Neural-network predictions for possibly hypothetical materials (not simulated directly):

Calculations on AuCuGaO4(130) surface (Imma) (from the bulk band edges) with ML-HSE yield an ionization potential of 6.9 eV.
With ML-HSE, we obtain for the (001) surface of Mn3Cu6SnGe2Se12 (I-42m) (from the bulk band edges) an ionization potential of 5.4 eV.
With ML-r²SCAN, we obtain for Al11Zn4GaO22(011) surface (Imm2) (from the bulk band edges) an ionization potential of 7.2 eV.
Calculations on CdZnS2(001) surface (P-4m2) (from the bulk band edges) with ML-r²SCAN+rVV10 yield an ionization potential of 5.8 eV.
With ML-r²SCAN, we obtain for In2F3(131) surface (C2/m) (from the bulk band edges) an ionization potential of 5.0 eV.
With ML-r²SCAN+rVV10, we obtain for Mg3ZnTe4(114) surface (P-4m2) (from the bulk band edges) an ionization potential of 5.9 eV.
With ML-HSE, we obtain for SiSn3Ge8O16(101) surface (Pmna) (from the bulk band edges) an ionization potential of 5.7 eV.
With ML-r²SCAN, we obtain for GaTi2SbO8(100) surface (P2/m) (from the bulk band edges) an ionization potential of 8.1 eV.
With ML-r²SCAN, we obtain for Ge2Nb2O7(001) surface (P2_1) (from the bulk band edges) an ionization potential of 6.2 eV.
Calculations on GeAs4S8(100) surface (F-43m) (from the bulk band edges) with ML-r²SCAN yield an ionization potential of 5.5 eV.
With ML-r²SCAN, we obtain for Ca2InNbO6(111) surface (Fm-3m) (from the bulk band edges) an ionization potential of 5.0 eV.
With ML-HSE, we obtain for RbP7(110) surface (Pbcm) (from the bulk band edges) an ionization potential of 4.5 eV.
With ML-HSE, we obtain for Y2Ti2SiO9(20-1) surface (C2/m) (from the bulk band edges) an ionization potential of 8.3 eV.
With ML-r²SCAN, we obtain for MgCaPtO4(101) surface (Imma) (from the bulk band edges) an ionization potential of 3.0 eV.
With ML-r²SCAN, we obtain for Y3Si2O8Br(100) surface (Pnma) (from the bulk band edges) an ionization potential of 7.2 eV.
Calculations on Bi4Nb2O11(101) surface (P-1) (from the bulk band edges) with ML-HSE yield an ionization potential of 6.3 eV.
Calculations on Ca3In4Ga2N8(201) surface (Pnma) (from the bulk band edges) with ML-HSE yield an ionization potential of 4.4 eV.
Calculations on CoV3O8(1-10) surface (P1) (from the bulk band edges) with ML-HSE yield an ionization potential of 7.4 eV.
With ML-HSE, we obtain for the (210) surface of K2Na(CO3)(HCO3)·2H2O (Pnma) (from the bulk band edges) an ionization potential of 6.4 eV.
With ML-r²SCAN+U, we obtain for SrCu4O3(001) surface (P-1) (from the bulk band edges) an ionization potential of 3.9 eV.
Calculations on InS3(100) surface (P2_1/m) (from the bulk band edges) with ML-HSE yield an ionization potential of 6.1 eV.
With ML-HSE, we obtain for the (001) surface of Na2Ca2(CO3)3 (Amm2) (from the bulk band edges) an ionization potential of 6.4 eV.
With ML-r²SCAN, we obtain for BrRhF6(010) surface (P-1) (from the bulk band edges) an ionization potential of 8.4 eV.
With ML-r²SCAN, we obtain for La4Cu6PuS10(001) surface (P-1) (from the bulk band edges) an ionization potential of 5.0 eV.